# Surrogate-model predictions for known or invented materials (not first-principles results)

Calculations on a-Si0.73Ge0.27O0.494N1.004 with ML-r2SCAN+rVV10 (remark: a learned potential made the glass) yield an E_form of -1.35 eV per atom.
Calculations on a-(Al2O3)0.638(Ta2O5)0.267(HfO2)0.095 with ML-r2SCAN+rVV10 (remark: a learned potential made the glass) yield an E_form of -3.18 eV per atom.
With ML-r2SCAN+rVV10, we obtain for a-Ta92H8 (at.%, 2.401 g/cm3) (remark: a learned potential made the glass) an E_form of 0.34 eV per atom.
With ML-r2SCAN+rVV10, we obtain for a-Ge34As9Se57 (at.%) (remark: a learned potential made the glass) an E_form of -0.15 eV per atom.
With ML-r2SCAN+rVV10, we obtain for a-Bi36P35Te29 (at.%) (remark: a learned potential made the glass) an E_form of 0.01 eV per atom.
With ML-r2SCAN+rVV10, we obtain for a-Si0.66Al0.34O1.156N0.449 (remark: a learned potential made the glass) an E_form of -2.42 eV per atom.
With ML-r2SCAN+rVV10, we obtain for a-Hf0.74Si0.26O1.769N0.154 (remark: a learned potential made the glass) an E_form of -3.34 eV per atom.
With ML-r2SCAN+rVV10, we obtain for a-Si0.61Al0.15Zr0.13B0.11O0.253N1.078 (remark: a learned potential made the glass) an E_form of -1.49 eV per atom.
Calculations on a-(SiO2)0.78(Al2O3)0.152(K2O)0.067 with ML-r2SCAN+rVV10 (remark: a learned potential made the glass) yield an E_form of -3.00 eV per atom.
Calculations on a-(Ta2O5)0.436(ZrO2)0.496(B2O3)0.068 with ML-r2SCAN+rVV10 (remark: a learned potential made the glass) yield an E_form of -3.17 eV per atom.
With ML-r2SCAN+rVV10, we obtain for a-(P2O5)0.518(In2O3)0.158(SiO2)0.246(Nb2O5)0.079 (remark: a learned potential made the glass) an E_form of -2.42 eV per atom.
With ML-r2SCAN+rVV10, we obtain for a-(Ta2O5)0.54(P2O5)0.37(Lu2O3)0.09 (remark: a learned potential made the glass) an E_form of -2.87 eV per atom.
Calculations on amorphous W32Sn31Zn25In12 oxide with ML-r2SCAN+rVV10 (remark: a learned potential made the glass) yield an E_form of -1.93 eV per atom.
With ML-r2SCAN+rVV10, we obtain for a-(La2O3)0.392(Nb2O5)0.275(HfO2)0.333 (remark: a learned potential made the glass) an E_form of -3.50 eV per atom.
Calculations on amorphous B36Si28Ca21Al15 oxide with ML-r2SCAN+rVV10 (remark: a learned potential made the glass) yield an E_form of -2.96 eV per atom.
With ML-r²SCAN, we obtain for Zr84B11P5 amorphous alloy (at.%) (remark: a learned potential made the glass) an E_form of -0.15 eV per atom.
With ML-r2SCAN+rVV10, we obtain for amorphous P10Se76Te14 (remark: a learned potential made the glass) an E_form of 0.08 eV per atom.
With ML-r2SCAN+rVV10, we obtain for a-Si0.83B0.1Ge0.07O0.386N1.043 (remark: a learned potential made the glass) an E_form of -1.41 eV per atom.
With ML-r²SCAN, we obtain for Fe65Nb9B26 amorphous alloy (at.%) (remark: a learned potential made the glass) an E_form of -0.02 eV per atom.
With ML-r2SCAN+rVV10, we obtain for amorphous Al47Zr29Hf24 oxynitride with 13% N (remark: a learned potential made the glass) an E_form of -3.20 eV per atom.
Calculations on Co78Ta16Zr6 amorphous alloy (at.%) with ML-r²SCAN (remark: a learned potential made the glass) yield an E_form of 0.04 eV per atom.
With ML-r2SCAN+rVV10, we obtain for amorphous Zn47Ge31Al17In5 oxide (remark: a learned potential made the glass) an E_form of -1.94 eV per atom.
With ML-r2SCAN+rVV10, we obtain for a-(GeO2)0.455(SiO2)0.409(K2O)0.136 (remark: a learned potential made the glass) an E_form of -2.33 eV per atom.
With ML-r2SCAN+rVV10, we obtain for a-Hf0.46Al0.32Si0.22O1.018N0.548 (remark: a learned potential made the glass) an E_form of -2.67 eV per atom.